Rough figures, taken from calculations and perturbed at random.

Method: approximate DFT-r2SCAN; property: migration barrier E$_{m}$ in the [1 1 0] direction; structure: vacancy-mediated Zr diffusion on the Ge sublattice in germania (GeO$_{2}$) (P4$_{2}$/mnm, No. 136, rutile, -4 charge state); value: 3.12 eV.
Approximate DFT-r2SCAN migration barrier E$_{m}$ in the [0 0 1] direction for Ti migration by the interstitial mechanism in ZrSiO4 (I41/amd, zircon-type, charge +4) (remark: In r2SCAN a form with the displaced host atom further from the guest, or the host further rearranged, lies up to 0.6 eV below the lowest compact form): about 0.33 eV.
Approximate DFT-r2SCAN puts the E$_{m}$ in the (0 0 1) plane for vacancy-mediated S diffusion on the Si sublattice in silicon carbide (SiC) (P6$_{3}$mc, No. 186, 4H, -2 charge state) at 4.9 eV.
Note that the approximate DFT-HSE06 migration barrier E$_{m}$ in the [1 $\bar{1}$ 0] direction for diffusion of interstitial Co in germania (GeO$_{2}$) (P4$_{2}$/mnm, No. 136, rutile, +3 charge state) (remark: At the highest saddle the closed shell isn't the lowest electronic state; If the spin changes on the way, to 4 unpaired electrons, the barrier in r2SCAN in the smaller cell could be as low as 1.75 eV; If the spin changes on the way, to 2 unpaired electrons, the barrier in r2SCAN could be as low as 1.59 eV; If the spin changes on the way, to 2 unpaired electrons, the barrier in HSE06 could be as low as 1.46 eV) is about 2.96 eV.
As for N migration by the interstitial mechanism in SrTiO3 (I4/mcm, tetragonal, charge -1), the energy barrier for three-dimensional migration with approximate DFT-r2SCAN comes out at about 1.20 eV.
The energy barrier for three-dimensional migration obtained with approximate DFT-r2SCAN for diffusion of interstitial As in yttria (Y$_{2}$O$_{3}$) (Ia$\bar{3}$, No. 206, bixbyite, +3 charge state) is 2.00 eV.
The approximate DFT-HSE06 functional places the energy barrier for three-dimensional migration for diffusion of interstitial W in boron nitride (BN) (F$\bar{4}$3m, No. 216, zinc-blende, +2 charge state) at 2.2 eV.
The entry for F migration by the interstitial mechanism in ZnTe (F-43m, zinc-blende, charge -1) records the approximate DFT-HSE06 energy barrier for three-dimensional migration as about 1.59 eV.
Using approximate DFT-r2SCAN, we find that the E$_{m}$ in the (0 0 1) plane for vanadium migration by the interstitial mechanism in ZnO (P63mc, wurtzite, charge +2, unpaired electrons: 3) (remark: In r2SCAN a form with the displaced host atom further from the guest, or the host further rearranged, lies up to 0.2 eV below the lowest compact form; At the lowest form or the saddle a carrier is only weakly bound, and spreads over much of the supercell) is 1.29 eV.
Approximate DFT-HSE06 | vacancy-mediated S diffusion on the O sublattice in zirconium silicate (ZrSiO$_{4}$) (I4$_{1}$/amd, No. 141, zircon-type, neutral) (remark: At the highest saddle the closed shell isn't the lowest electronic state) | energy barrier for three-dimensional migration | about 4.21 eV
Going by approximate DFT-r2SCAN, the E$_{m}$ in the (0 0 1) plane for diffusion of interstitial Zn in molybdenum disulphide (MoS$_{2}$) (P6$_{3}$/mmc, No. 194, bulk 2H, neutral) should be about 1.06 eV.
Approximate DFT-HSE06 puts the energy barrier for three-dimensional migration for In migration by the vacancy mechanism in CdTe (F-43m, zinc-blende, on Cd's site, paired with a vacancy of Cd, charge -1) at 1.1 eV.
The energy barrier for three-dimensional migration for diffusion of interstitial S in yttria (Y$_{2}$O$_{3}$) (Ia$\bar{3}$, No. 206, bixbyite, +2 charge state), according to approximate DFT-HSE06, is 1.59 eV.
For the energy barrier for three-dimensional migration of Ga migration by the vacancy mechanism in Si (Fd-3m, diamond-cubic, on Si's site, paired with a vacancy of Si, charge 0, unpaired electrons: 1), approximate DFT-r2SCAN yields about 0.8 eV.
Approximate DFT-HSE06 | diffusion of interstitial P in silicon carbide (SiC) (F$\bar{4}$3m, No. 216, 3C, +1 charge state, unpaired electrons: 2) (remark: If the spin changes on the way, to 0 unpaired electrons, the barrier in HSE06 could be as low as 2.20 eV) | energy barrier for three-dimensional migration | 2.2 eV
[approximate DFT-r2SCAN] The migration barrier E$_{m}$ in the [0 1 0] direction for diffusion of interstitial Mo in gallium(III) oxide (Ga$_{2}$O$_{3}$) (C2/m, No. 12, β-phase, +2 charge state, unpaired electrons: 2) (remark: In r2SCAN a form with the displaced host atom further from the guest, or the host further rearranged, lies up to 0.3 eV below the lowest compact form) is 2.21 eV.
Note on Cu migration by the interstitial mechanism in MoS2 (P63/mmc, bulk 2H, charge +1): E$_{m}$ in the (0 0 1) plane with approximate DFT-r2SCAN is about 0.36 eV.
